Values estimated by a neural network for possibly hypothetical materials:

At the ML-r²SCAN level, LaMg2Be6As3Pd12 (I4/mmm) shows an intraband plasma frequency of 3.8 eV.